ML-DFT-r2SCAN predicts that glaserite-type K3YV2O8 has an electronic permittivity of 3.14. ML-DFT-r2SCAN gives TeSeO4 (Pnnm, #58) an electronic permittivity of 4.32. ML-DFT-HSE06 gives BF3 (R-3c) an electronic permittivity of 1.86. ML-r²SCANh gives SrAu2S4 (I41/a, #88) an electronic permittivity of 7.83. ML-DFT-HSE06 gives BiGaRh2S6 (P21/m) an electronic permittivity of 10.4. ML-DFT-HSE06 gives Bi2GeO5 (Cmc21, #36) an electronic permittivity of 4.57. ML-DFT-HSE06 predicts that SiPo2 (P21/c, #14) has an electronic permittivity of 10.2. ML-DFT-r2SCAN gives MgGe2O5 (Pbam, #55) an electronic permittivity by r2SCAN of 3.53. ML-DFT-r2SCAN gives LiInS2 (lithium indium disulfide) (P3m1, #156) an electronic permittivity of 5.28. ML-r²SCANh gives Cd2Sn2As3P (C2) an electronic permittivity of 12.0. ML-DFT-HSE06 gives Ac3Sb2As7Se15 (C2/c) an electronic permittivity of 9.2. ML-DFT-r2SCAN predicts that Ca2La2V2O11 (P4/mmm) has an electronic permittivity by r2SCAN of 3.97.